compound & symmetry & case & theory & directionally averaged tensile surface stress [N/m] \\
\hline
ordered Sr0.4Ca0.2Ba0.4 & P4/mbm & (110) slab & ML-r2SCAN meta-GGA & 0.13 \\
Np3P4 & C2/m & (201) surface & ML-r2SCAN meta-GGA & 0.67 \\
ZnSnP2 & I-42d & (110) slab & ML-r2SCAN meta-GGA & 0.54 \\
SrSnAs2 & I-42d & (110) surface & ML-r2SCAN+rVV10 & 0.89 \\
InGeTaS5 & P-1 & (102) slab & ML-r2SCAN meta-GGA & 0.04 \\
ScMnSi2 & Cmcm & (010) slab & ML-r2SCAN meta-GGA & 0.84 \\
MnZn4In & F-43m & (110) slab & ML-r2SCAN meta-GGA & 1.61 \\
NbFeB3 & R-3 & (3-1-21) slab & ML-r2SCAN meta-GGA & 3.34 \\
MoMg2 & Immm & (121) slab & ML-r2SCAN meta-GGA & 1.31 \\
SiTe2 & P43212 & (100) slab & ML-r2SCAN meta-GGA & 0.12 \\
CaLi2Se4 & Pmna & (001) slab & ML-r2SCAN meta-GGA & 0.09 \\
La2Te2O9 & P-1 & (001) slab & ML-r2SCAN meta-GGA & 0.07 \\
Ba2SrBeO4 & P21/c & (102) slab & ML-r2SCAN meta-GGA & 0.43 \\
Np3Zn2HgIr9 & P4/nmm & (110) slab & ML-r2SCAN meta-GGA & 2.05 \\
Ni6C5 & Ibam & (010) slab & ML-r2SCAN meta-GGA & 2.51 \\
La9Ni4Te5 & Cmcm & (021) surface & ML-r2SCAN meta-GGA & 0.44 \\